# Values estimated by a neural network for materials that may not exist (not first-principles results)

We ran ML-r2SCAN+rVV10 with HSE06 band edges on PdSe2 monolayer contacted by Sb(01-12) (remark: this method failed a lab check) and found that its n-type Schottky barrier is 0.74 eV.